Approximate values from a learned model for real and hypothetical materials (not calculations).

## ScFeSb in F-43m
ML-r²SCAN results
v$_t$: 2.96 km/s